Approximate values from a learned model for possibly hypothetical materials:

formula; functional; specific interface energy γ_i [J/m^2]
In2AsP (001)/GdSi interface; ML-r²SCAN; -0.51
AlN (000-1)/HfSi interface; ML-r²SCAN; 2.31
AlGaN2 (10-10)/Mo2B interface; ML-r²SCAN; 2.38
Mn5Si3 on diamond(111); ML-r²SCAN; 4.34
InAlP2 (001)/Nb4N5 interface; ML-r²SCAN; 1.38
GaAs (110)/ScZn interface; ML-r²SCAN; -0.73
Si (111)/TiPdGe interface, with interfacial Er; ML-r²SCAN; 0.06
β-Ga2O3 (100)/Rh2Si interface; ML-r²SCAN; 1.64